Properties predicted by machine learning for real and hypothetical materials

Crystal; Space group; Method; Remark; Largest site-resolved magnetic moment [μB]
trigonal LaFeZr2O7; P3_221; ML-r²SCAN+U; -; 3.9
orthorhombic CrPd5; Cmmm; ML-r²SCAN+rVV10; -; 3.28
monoclinic CuCr3O8; C2/m; ML-r²SCAN+U; -; 2.29
Ca4Pr3Ni2F21; P212121; ML-r²SCAN+U; 4f moments left out; 1.79
hexagonal Co4AlAs3; P-6m2; ML-r²SCAN+rVV10; -; 0.66
monoclinic Ba5YRuO9; C2/m; ML-r²SCAN+rVV10; -; 1.58
RuScIn2O6; R3m; ML-r²SCAN+U; -; 0.75
Li2CuCoO4; P2/c; ML-r²SCAN+U; -; 1.05
monoclinic Cu2MnHfS4; P2_1/m; ML-r²SCAN+rVV10; -; 4.3
tetragonal Cu4MoO5; P4/nmm; ML-r²SCAN+U; -; 0.61
hexagonal EuAu7P16; P-6m2; ML-r²SCAN+rVV10; -; 6.9
tetragonal Mn2Pt5Ag; I4/mmm; ML-DFT (r2SCAN); -; 4.1